Surrogate-model predictions

We ran ML-estimated r²SCAN+rVV10 on I-42m Cu2HgSiTe4(001) on F-43m SiC(100) and found that its W_sep is 2.41 J/m².

We ran ML-estimated r²SCAN+rVV10 on cubic Mo(111) on top of rhombohedral MoB2(10-14) and found that its W_sep is 4.04 J/m².

We ran ML-estimated r²SCAN+rVV10 on orthorhombic ZrSi2(021) on top of rhombohedral RbLuO2(10-14) (remark: this method failed a lab check: work of separation) and found that its W_sep is 0.67 J/m².

When hexagonal Lu(10-10) on top of cubic RbAu(100) is calculated with ML-estimated r²SCAN+rVV10 (remark: this method failed a lab check: work of separation), the W_sep is 1.64 J/m².

When Fm-3m NaCl(110) on F-43m NdPdBi(110) is calculated with ML-estimated r²SCAN+rVV10, the W_sep is 0.56 J/m².

When trigonal Ge2Sb2Te5(0001) on top of rhombohedral MgTiO3(0001) is calculated with ML-estimated r²SCAN+rVV10, the W_sep is 0.37 J/m².

We ran ML-estimated r²SCAN+rVV10 on P-3m1 Pd3P2S8(0001) on P63/mmc WSe2(0001) and found that its W_sep is 0.15 J/m².

When cubic Cs(111) on top of cubic Mo(110) is calculated with ML-estimated r²SCAN+rVV10, the W_sep is 0.77 J/m².